Neural-network predictions for possibly hypothetical materials (not first-principles results).

[ML-r2SCAN] FrV2SbO8 (Pbca): static dielectric constant = 8.8